Machine-learning estimates, not calculations

Compound  Space group  Case  Theory  Remark  Result
diamond cubic Si  Fd-3m  boron in place of one silicon atom next to a Cl_Si substitution  ML-estimated HSE06  -  complex binding energy for total charge +2 1.38 eV
monoclinic ZrO2  -  nearest-neighbor pair of an Y_Zr substitution and Re at a Zr site  surrogate HSE06  shallow levels aren't counted  energy of the 0/-1 transition below the conduction band bottom 1.31 eV